These calculated values have been blurred a little, so none is exact

Calculations on a complex of La incorporated on the Sr sublattice and Al incorporated on the Ti sublattice in tetragonal TiSrO$_{3}$ in I4/mcm with approximate HSE (remark: sensitive to the host's soft mode; the perfect host can distort, which the reference lacks) yield a (2+/0) thermodynamic transition level above the valence band edge of 0.38 eV.
With approximate HSE, we obtain for a complex of Li incorporated on the Ga sublattice and In incorporated on the Ga sublattice in α-GaN a (1+/0) thermodynamic transition level above the valence band edge of 0.04 eV.
With approximate HSE, we obtain for a complex of a N antisite on the B site and Mg incorporated on the B sublattice in h-BN a (2+/1+) thermodynamic transition level above the valence band edge of 0.12 eV.
Calculations on a complex of Se incorporated on the As sublattice and a Ga antisite on the As site in zinc-blende GaAs with approximate HSE (remark: at or just beyond a band edge in HSE06) yield a (2+/1+) thermodynamic transition level above the valence band edge of -0.65 eV.
With approximate HSE, we obtain for Ti on Hf's site next to a vacancy of O in HfO2 in Pca21 a (2+/1+) thermodynamic transition level above the valence band edge of 3.55 eV.
Calculations on a complex of O incorporated on the N sublattice and Hf incorporated on the Al sublattice in w-AlN with approximate HSE yield a (0/1−) thermodynamic transition level above the valence band edge of 5.02 eV.
Calculations on a complex of H in an interstitial position and a substitutional Zn atom in c-Si with approximate HSE yield a (0/1−) thermodynamic transition level above the valence band edge of -0.18 eV.
With approximate HSE, we obtain for P on Si's site next to a vacancy of Ge in zinc-blende SiGe in F-43m (an ordered alloy) (remark: P_Si–v_Ge(0) can rearrange into a lower defect; P_Si–v_Ge(-1) can rearrange into a lower defect) a (0/1−) thermodynamic transition level above the valence band edge of 0.32 eV.
Calculations on a complex of a La vacancy defect and Si incorporated on the La sublattice in A-La$_{2}$O$_{3}$ with approximate HSE (remark: the host may rearrange around Si_La–v_La(+1); Si_La–v_La can rearrange into a lower defect) yield a (1+/2−) thermodynamic transition level above the valence band edge of 1.62 eV.
With approximate HSE, we obtain for a complex of La incorporated on the Hf sublattice and B incorporated on the Si sublattice in zircon-type HfSiO$_{4}$ a (0/1−) thermodynamic transition level above the valence band edge of 1.74 eV.
Calculations on a complex of N incorporated on the O sublattice and Cl incorporated on the O sublattice in β-Ga$_{2}$O$_{3}$ in C2/m with approximate HSE yield a (1+/0) thermodynamic transition level above the valence band edge of 2.01 eV.
Calculations on a complex of Hf incorporated on the Si sublattice and Hf incorporated on the Si sublattice in β-Si$_{3}$N$_{4}$ in P6$_{3}$/m with approximate HSE yield a (0/1−) thermodynamic transition level above the valence band edge of 3.7 eV.
With approximate HSE, we obtain for Al on Ge's site next to Hf on Ge's site in alpha-quartz GeO2 in P3121 a (0/1−) thermodynamic transition level above the valence band edge of 1.53 eV.
Calculations on a complex of Si incorporated on the Y sublattice and N incorporated on the O sublattice in cubic Y$_{2}$O$_{3}$ in Ia-3 with approximate HSE (remark: N_O–Si_Y(+5) has rearranged away from the named sites; N_O–Si_Y(+5) may not be converged) yield a (5+/4+) thermodynamic transition level above the valence band edge of 0.25 eV.
With approximate HSE, we obtain for a complex of Be incorporated on the Si sublattice and B incorporated on the Si sublattice in 4H-SiC a (0/1−) thermodynamic transition level above the valence band edge of 0.55 eV.
With approximate HSE, we obtain for a complex of C incorporated on the O sublattice and C incorporated on the O sublattice in ordered Hf$_{0.5}$Zr$_{0.5}$O$_{2}$ in Pc (long-range-ordered alloy) (remark: a level of C_O–C_O may be missing) a (0/2−) thermodynamic transition level above the valence band edge of 3.81 eV.
Calculations on a complex of Zr incorporated on the Al sublattice and Y incorporated on the Al sublattice in corundum (Al$_{2}$O$_{3}$) with approximate HSE yield a (0/1−) thermodynamic transition level above the valence band edge of 6.57 eV.
With approximate HSE, we obtain for C on O's site next to N on O's site in monoclinic ZrO2 in P21/c (remark: a level of C_O–N_O may be missing) a (3+/2+) thermodynamic transition level above the valence band edge of 2.68 eV.
Calculations on a complex of an O self-interstitial and Sn incorporated on the In sublattice in c-In$_{2}$O$_{3}$ with approximate HSE yield a (1+/1−) thermodynamic transition level above the valence band edge of 2.3 eV.
Calculations on F on O's site next to interstitial F in alpha-quartz SiO2 in P3221 with approximate HSE yield a (0/2−) thermodynamic transition level above the valence band edge of 7.31 eV.
With approximate HSE, we obtain for a complex of a substitutional N atom and a substitutional C atom in diamond-cubic Ge in Fd-3m a (1−/2−) thermodynamic transition level above the valence band edge of 0.45 eV.
Calculations on a complex of La incorporated on the Zr sublattice and La incorporated on the Zr sublattice in zircon-type ZrSiO$_{4}$ with approximate HSE yield a (2+/0) thermodynamic transition level above the valence band edge of 0.42 eV.
With approximate HSE, we obtain for N on S's site next to a vacancy of Mo in 2H-MoS2 in P63/mmc (remark: N_S–v_Mo(-1) can rearrange into a lower defect; the host may rearrange around N_S–v_Mo(-2); N_S–v_Mo can rearrange into a lower defect) a (1−/2−) thermodynamic transition level above the valence band edge of 0.68 eV.
With approximate HSE, we obtain for a complex of S incorporated on the O sublattice and N incorporated on the O sublattice in wurtzite ZnO in P6$_{3}$mc (remark: N_O–S_O can rearrange into a lower defect) a (0/1−) thermodynamic transition level above the valence band edge of 1.95 eV.
With approximate HSE, we obtain for a complex of an O vacancy defect and Al incorporated on the Sc sublattice in cubic Sc$_{2}$O$_{3}$ in Ia-3 a (1+/0) thermodynamic transition level above the valence band edge of 4.66 eV.
Calculations on a complex of N incorporated on the O sublattice and N incorporated on the O sublattice in anatase TiO$_{2}$ in I4$_{1}$/amd with approximate HSE (remark: N_O–N_O(+8) has rearranged away from the named sites; N_O–N_O(+8) may not be converged; N_O–N_O(+6) may not be converged; a level of N_O–N_O may be missing) yield a (8+/6+) thermodynamic transition level above the valence band edge of 0.96 eV.
With approximate HSE, we obtain for a complex of Na incorporated on the Mg sublattice and Li incorporated on the Mg sublattice in B1 MgO a (1−/2−) thermodynamic transition level above the valence band edge of 0.74 eV.
With approximate HSE, we obtain for F incorporated on the O sublattice in α-BeO (remark: some electrons of F_O(-3) may be the host's own) a (1−/3−) thermodynamic transition level above the valence band edge of 8.88 eV.
Calculations on a complex of F in an interstitial position and N incorporated on the O sublattice in ZnGaInO$_{4}$ in P2/m (long-range-ordered alloy) with approximate HSE (remark: N_O–F_i can rearrange into a lower defect) yield a (1−/2−) thermodynamic transition level above the valence band edge of 2.6 eV.
Calculations on a substitutional Mg atom in diamond (C) with approximate HSE yield a (1+/0) thermodynamic transition level above the valence band edge of 1.37 eV.